Surrogate-model predictions for real and hypothetical materials:

N2SnTe2 (C2/m, monoclinic) | ML-r2SCAN+rVV10 and r2SCAN | Frohlich coupling strength for holes 0.9
ZnGaAlTeS3 (P1) | ML-r2SCAN+rVV10 and r2SCAN | Frohlich coupling strength for holes 1.0
LaPaS4 (R-3m, rhombohedral) | ML-DFT (r2SCAN) | Frohlich coupling strength for holes 1.2
KPaUO6 (Imma) | ML-DFT (r2SCAN) | Frohlich coupling strength for holes 5
Ba2S4Ti (P2_1/m, monoclinic) | ML-r2SCAN+rVV10 and r2SCAN | Frohlich coupling strength for holes 4
CoPb15S48 (Cm, monoclinic) | ML-r2SCAN+rVV10 and r2SCAN | Frohlich coupling strength for holes 1.7
CeO8Zr3 (P1, triclinic) | ML-DFT (r2SCAN) | Frohlich coupling strength for holes 3
Sr2Ca2SbPO (I4mm) | ML-r2SCAN+rVV10 and r2SCAN | Frohlich coupling strength for holes 1.4